Estimated by a model fitted to DFT

Q: What does ML-estimated HSE06 give for Nᵢ-Li_Ga in hexagonal gallium mononitride (remark: shallow levels aren't counted)?
A: The transition level above valence band (0/-1) is 1.58 eV.